Throughout this document, values are a machine-learned model's estimates of what the named functional would produce, not calculations or measurements. Some random noise has been added.

We report the ML-estimated HSE06 binding energy (positive if they attract) (between neutral defects) for the Auᵢ–Zn_Ge center in zinc-blende Si₀.₅Ge₀.₅ (an ordered alloy) as about 1.17 eV.
[ML-estimated r2SCAN] The segregation energy per dopant atom for selenium at a site normally held by Si in the interfacial region of ScIr/Si (110) (remark: an idealized interface) is -2.4 eV.
For Sn on Ge's site next to interstitial Nb in diamond-cubic Ge (Fd-3m), the ML-estimated HSE06 binding energy (positive if they attract) (between neutral defects) is 0.2 eV.
For a system consisting of interstitial silver at the buried interface of Ni3Si-covered SiGe (001) (remark: an idealized interface), the ML-estimated r2SCAN segregation energy (negative when the best interface site is more stable than a site inside the semiconductor) is -2.20 eV.
Next is a layer of Sn (100) on a substrate of SrO (110) with zirconium at an areal density of 8.9 nm^-2 sandwiched between them (remark: not checked against measurements), where ML-estimated r2SCAN puts the work of separation after relaxation at about 1.7 J m-2.
The relaxed separation energy per unit area that ML-estimated r2SCAN assigns to the Na (110)-on-polar orthorhombic hafnia-type ZrO2 (210) interface carrying an amount of hydrogen equivalent to 1.11 ML (remark: not checked against measurements) is 1.29 J m-2.
The short answer is that the ML-estimated r2SCAN+rVV10 interfacial work of separation for Ag (111) on tetragonal zirconia-type ZrO2 (001) with chlorine at 7.0 atoms per nm² between them (remark: this method failed a lab check: a work of adhesion's change between two substrates) is 0.3 J m-2.
The table lists the ML-estimated r2SCAN bulk-to-interface transfer energy (dopant energy at the best interface site minus that in the semiconductor) for one sulfur atom in an interstitial position sitting between the Pt7Cu film and the Si (110) surface (remark: an idealized interface) as about -2.1 eV.
Q: What is the ML-estimated r2SCAN relaxed work of separation for Sb (0001) on CoSi2 (110) with 3/4 ML of hydrogen between them (remark: not checked against measurements)? A: 0.6 J m-2.
In the case of Ag on Ge's site next to interstitial Ni in zinc-blende SiGe (F-43m, an ordered alloy), the E_bind (energy cost of separating the pair) for neutral defects from ML-estimated HSE06 is 1.7 eV.
